ML-DFT-r2SCAN gives a-Al17.1Ge16Ti4.1O56.5N6.3 (remark: a learned potential made the glass) a formation energy of -2.49 eV/atom.
ML-r2SCAN+rVV10 predicts that SrLa3TaSe5 (Cmmm) has a shear modulus of 34.3 GPa.
ML-DFT-HSE06 gives SrTa6O16 (Amm2) an electronic permittivity of 4.70.
ML-r2SCAN+rVV10 gives Ac3V9Mo2O33 (Pnnm) a predicted band gap of 2.84 eV.
ML-DFT-HSE06 predicts that Zr4V12PdO39 (Pbcn) has a predicted band gap of 2.87 eV.
ML-r2SCAN+rVV10 predicts that RbCrTe2 (R3) has a predicted band gap of 0.52 eV.
ML-DFT-r2SCAN predicts that RbPuTlCu2S4 (P-1) has a mean electron mass of 10.7 electron masses.
ML-r2SCAN+U gives FeMoO3 (C2/m) an energy of formation of -1.76 eV per atom.
ML-DFT-r2SCAN predicts that PdGa5 on ZnO(10-10) has an interface energy of 0.48 J/m².
ML-r2SCAN+rVV10 with HSE06 band edges gives a Cu(110) contact on Cs2Se3(110) (remark: this method failed a lab check) an electron barrier of 0.75 eV.
ML-HSE06+SOC predicts that the interface of In0.5625Al0.1875Ga0.25As0.8125P0.1875 with Mg0.6875Hg0.3125Se on a (001) ZnTe substrate (remark: this method failed a lab check) has an electron barrier from the first layer into the second of 0.16 eV.
ML-DFT-r2SCAN gives CaLaMg2Fe2 (P63/mmc) a plasma frequency of 2.22 eV.
ML-r2SCAN+rVV10 predicts that I4/mmm Ba2ZrS4(001) on Fd-3m Ge(110) (remark: this method failed a lab check) has a work of separation of 0.65 J/m².
ML-DFT-r2SCAN predicts that CsKCuAs (Pmn2_1) has an electronic permittivity by r2SCAN of 6.39.
ML-r2SCAN+rVV10 gives a neutral vacancy on the S sublattice in Be2HgS3 (Cc) (under sulfur-rich conditions) a defect formation energy of 2.20 eV.
ML-DFT-r2SCAN gives GeSi4H2 (P-3m1) an energy of formation of 0.02 eV per atom.
ML-DFT-r2SCAN gives YIr2 on top of Ge(110) an interface energy of 0.31 J/m².
ML-GW (G0W0@r2SCAN) gives AgCu2AsS4 (I-42m) a predicted band gap of 0.68 eV.
ML-DFT-r2SCAN gives In8Ir(CrF6)7F6 (P-1) a shear modulus of 30.6 GPa.
ML-DFT-r2SCAN predicts that RbEuN (P4/nmm) has an energy of formation of -0.57 eV per atom.
ML-r2SCAN+rVV10 gives a-Pb-Ta-Ga-Mg-O (cation ratio Pb:Ta:Ga:Mg = 51:36:7:6) (remark: a learned potential made the glass) a Young's modulus of 46.5 GPa.
ML-DFT-r2SCAN gives Be2BiO4 (Pbam) a plasma frequency of 2.22 eV.
ML-r2SCAN+rVV10 gives a TiSe2 contact to Sb2Te3 monolayer a unrelaxed work of separation of 0.27 J/m².
ML-r2SCAN+U and HSE06 predicts that Ag3PO4 (P-43n) has a static permittivity of 9.7.